Surrogate-model predictions

Compound; Theory; Remark; Work of separation [J/m²]
orthorhombic HfSi (210)/orthorhombic SrCO3 (101) interface; estimated r²SCAN+rVV10; this method failed a lab check: work of separation; 0.95
P-3m1 Sc2C(0001) on P-6m2 NbN(10-11); estimated r²SCAN+rVV10; -; 2.81
Al3Sc (111)/LiF (110) interface; estimated r²SCAN+rVV10; this method failed a lab check: a work of adhesion's change between two substrates; 0.62
Pb (111)/Ta-terminated tungsten carbide-type TaN (10−12) interface; estimated r²SCAN+rVV10; this method has passed no lab check, and failed one on pairs that react; 2.49
L12-ordered CuAu3 (100)/orthorhombic PdSe2 (001) interface; estimated r²SCAN+rVV10; this method failed a lab check: work of separation; 1.5
orthorhombic Pd7Se4 (010)/anticotunnite Cs2S (100) interface; estimated r²SCAN+rVV10; this method failed a lab check: work of separation; 0.72
cubic HfC (100)/cubic RbI (100) interface; estimated r²SCAN+rVV10; this method failed a lab check: work of separation; 0.34
tetragonal Ta5Si3 (211)/rhombohedral BiI3 (0001) interface; estimated r²SCAN+rVV10; this method failed a lab check: work of separation; 0.84
orthorhombic TiSi (001)/orthorhombic Zr2Se (010) interface; estimated r²SCAN+rVV10; -; 3.04
C2/m Ni3Sn4(001) on R-3m KPrS2(10-14); estimated r²SCAN+rVV10; this method failed a lab check: work of separation; 0.72
body-centered cubic Mo (110)/cubic CoSi (110) interface; estimated r²SCAN+rVV10; -; 4.5
Pm-3m TiIr3(100) on I-4 Ti3Ge(110); estimated r²SCAN+rVV10; -; 4.96
R-3m YOF(0001) on P-3m1 TiS2(0001); estimated r²SCAN+rVV10; -; 0.32
tetragonal PdHg (101)/cubic PdCu3 (110) interface; estimated r²SCAN+rVV10; -; 2.48
orthorhombic V2B3 (010)/cubic SrMg (111) interface; estimated r²SCAN+rVV10; -; 2.43
face-centered cubic Rh (100)/NaCl-type InTe (111) interface; estimated r²SCAN+rVV10; -; 2.69
cubic ScB12 (110)/L12 VRh3 (110) interface; estimated r²SCAN+rVV10; -; 5.29
MgCu2-type ScNi2 (111)/orthorhombic SrCaGe (001) interface; estimated r²SCAN+rVV10; this method failed a lab check: work of separation; 2.25
face-centered cubic Al (111)/NaCl-type PaN (100) interface; estimated r²SCAN+rVV10; -; 1.97
tetragonal TiAl3 (112)/orthorhombic BaSiN2 (010) interface; estimated r²SCAN+rVV10; this method failed a lab check: work of separation; 0.51
cubic LaRu2 (111)/hexagonal BeO (0001)B interface; estimated r²SCAN+rVV10; this method failed a lab check: work of separation; 2.22
cubic MgAg (110)/CaCu5-type ThIr5 (0001) interface; estimated r²SCAN+rVV10; -; 3.84
Pm-3m HfRu(100) on Cmc21 Sr2Nb2O7(010); estimated r²SCAN+rVV10; this method failed a lab check: work of separation; 2.73
rock-salt ThGe (100)/tetragonal ZnGa2Te4 (001) interface; estimated r²SCAN+rVV10; this method failed a lab check: work of separation; 1.37
cubic ThN (100)/tetragonal Li2CN2 (101) interface; estimated r²SCAN+rVV10; this method failed a lab check: work of separation; 0.86
cubic YZn (111)/tetragonal KInTe2 (100) interface; estimated r²SCAN+rVV10; this method failed a lab check: work of separation; 1.6
orthorhombic Pd3S (001)/zircon-type ZrSiO4 (100) interface; estimated r²SCAN+rVV10; this method failed a lab check: work of separation; 0.87
cubic pyrochlore Ca2Ta2O7 (100)/cubic BaSe (100) interface; estimated r²SCAN+rVV10; -; 0.68
L12-ordered CuAu3 (110)/cubic NaCl (110) interface; estimated r²SCAN+rVV10; this method failed a lab check: work of separation; 0.71
CuAu (101)/ZnTiO3 (0001) interface; estimated r²SCAN+rVV10; this method failed a lab check: a work of adhesion's change between two substrates; 1.02
Pm-3m Fe4N(100) on F-43m ZnS(100); estimated r²SCAN+rVV10; this method failed a lab check: work of separation; 2.68
tetragonal TiAl (001)/hexagonal Zr3Al3C5 (0001) interface; estimated r²SCAN+rVV10; -; 3.68